Values estimated by a neural network for materials that may not exist (not simulated directly).

formula	functional	remark	Vth shift [V]
SiO2/HfO2 (amorphous, oxide dipole layer with Yb/Po = 75/25)	ML-r²SCAN	a learned potential made the glass; this method failed a lab check; the HfO2 is largely crystalline	-0.60
SiO2/HfO2 (amorphous, oxide dipole layer with Ba/Mo = 50/50)	ML-r²SCAN	a learned potential made the glass; this method failed a lab check; the HfO2 is largely crystalline	-0.85
SiO2/HfO2 (amorphous, oxide dipole layer with Ga/Bi = 75/25)	ML-r²SCAN	a learned potential made the glass; this method failed a lab check; the HfO2 is largely crystalline	-0.16
amorphous SiO2/HfO2 with an oxide layer of 75% Ag and 25% Ta	ML-r²SCAN	a learned potential made the glass; this method failed a lab check; the HfO2 is largely crystalline	-0.86
SiO2/HfO2 (amorphous, oxide dipole layer with Rb/Pr = 75/25)	ML-r²SCAN	a learned potential made the glass; this method failed a lab check; the HfO2 is largely crystalline	-1.78
SiO2/HfO2 (amorphous, oxide dipole layer with Na/Rb = 75/25)	ML-r²SCAN	a learned potential made the glass; this method failed a lab check; the HfO2 is largely crystalline	-1.85
amorphous SiO2/HfO2 with an oxide layer of 75% Na and 25% Ti	ML-r²SCAN	a learned potential made the glass; this method failed a lab check; the HfO2 is largely crystalline	-1.33
SiO2/HfO2 (amorphous, oxide dipole layer with Te/Mo = 75/25)	ML-r²SCAN	a learned potential made the glass; this method failed a lab check; the HfO2 is largely crystalline	-0.79
amorphous SiO2/HfO2 with a dipole layer of Te oxide (10.9×10¹⁴ cations/cm²)	ML-r²SCAN	a learned potential made the glass; this method failed a lab check; the HfO2 is largely crystalline	-0.91
SiO2/HfO2 (amorphous, oxide dipole layer with Gd/In = 50/50)	ML-r²SCAN	a learned potential made the glass; this method failed a lab check; the HfO2 is largely crystalline	-0.29
SiO2/HfO2 (amorphous, oxide dipole layer with Pr/Cs = 75/25)	ML-r²SCAN	a learned potential made the glass; this method failed a lab check; the HfO2 is largely crystalline	-0.93
amorphous SiO2/HfO2 interface modified by a layer of thallium oxide	ML-r²SCAN	a learned potential made the glass; this method failed a lab check; the HfO2 is largely crystalline	-1.16
SiO2/HfO2 (amorphous, oxide dipole layer with Ra/Ac = 75/25)	ML-r²SCAN	a learned potential made the glass; this method failed a lab check; the HfO2 is largely crystalline	-0.99
SiO2/HfO2 (amorphous, oxide dipole layer with Ca/Sm = 75/25)	ML-r²SCAN	a learned potential made the glass; this method failed a lab check; the HfO2 is largely crystalline	-0.79
SiO2/HfO2 (amorphous, oxide dipole layer with Gd/Zr = 50/50)	ML-r²SCAN	a learned potential made the glass; this method failed a lab check; the HfO2 is largely crystalline	-0.26
amorphous SiO2/HfO2 with an oxide layer of 75% Sr and 25% Sn	ML-r²SCAN	a learned potential made the glass; this method failed a lab check; the HfO2 is largely crystalline	-0.91
SiO2/HfO2 (amorphous, oxide dipole layer with C/La = 75/25)	ML-r²SCAN	a learned potential made the glass; this method failed a lab check; the HfO2 is largely crystalline	-0.66
SiO2/HfO2 (amorphous, oxide dipole layer with Li/Al = 75/25)	ML-r²SCAN	a learned potential made the glass; this method failed a lab check; the HfO2 is largely crystalline	-0.67
SiO2/HfO2 (amorphous, oxide dipole layer with Ta/Mg = 75/25)	ML-r²SCAN	a learned potential made the glass; this method failed a lab check; the HfO2 is largely crystalline	-0.16
SiO2/HfO2 (amorphous, oxide dipole layer with Li/Te = 50/50)	ML-r²SCAN	a learned potential made the glass; this method failed a lab check; the HfO2 is largely crystalline	-0.94
SiO2/HfO2 (amorphous, oxide dipole layer with Ga/Tb = 75/25)	ML-r²SCAN	a learned potential made the glass; this method failed a lab check; the HfO2 is largely crystalline	-0.05
SiO2/HfO2 (amorphous, oxide dipole layer with Ho/In = 50/50)	ML-r²SCAN	a learned potential made the glass; this method failed a lab check; the HfO2 is largely crystalline	-0.23
amorphous SiO2/HfO2 interface modified by a layer of aluminum oxide	ML-r²SCAN	a learned potential made the glass; this method failed a lab check; the HfO2 is largely crystalline	0.20
amorphous SiO2/HfO2 with an oxide layer of 75% Al and 25% Ti	ML-r²SCAN	a learned potential made the glass; this method failed a lab check; the HfO2 is largely crystalline	0.17
amorphous SiO2/HfO2 with an oxide layer of 50% W and 50% Yb	ML-r²SCAN	a learned potential made the glass; this method failed a lab check; the HfO2 is largely crystalline	-0.10
SiO2/HfO2 (amorphous, oxide dipole layer with Zr/V = 75/25)	ML-r²SCAN	a learned potential made the glass; this method failed a lab check; the HfO2 is largely crystalline	-0.14
SiO2/HfO2 (amorphous, oxide dipole layer with C/P = 50/50)	ML-r²SCAN	a learned potential made the glass; this method failed a lab check; the HfO2 is largely crystalline	-0.58
amorphous SiO2/HfO2 with an oxide layer of 75% C and 25% Ag	ML-r²SCAN	a learned potential made the glass; this method failed a lab check; the HfO2 is largely crystalline	-0.99
amorphous SiO2/HfO2 with an oxide layer of Pm, at 10.9×10¹⁴ cations/cm²	ML-r²SCAN	a learned potential made the glass; this method failed a lab check; the HfO2 is largely crystalline	-0.55
SiO2/HfO2 (amorphous, oxide dipole layer with Cs/Rb = 75/25)	ML-r²SCAN	a learned potential made the glass; this method failed a lab check; the HfO2 is largely crystalline	-2.19
SiO2/HfO2 (amorphous, oxide dipole layer with Ca/Sc = 50/50)	ML-r²SCAN	a learned potential made the glass; this method failed a lab check; the HfO2 is largely crystalline	-0.52
amorphous SiO2/HfO2 with an oxide layer of Zr, at 10.9×10¹⁴ cations/cm²	ML-r²SCAN	a learned potential made the glass; this method failed a lab check; the HfO2 is largely crystalline	-0.09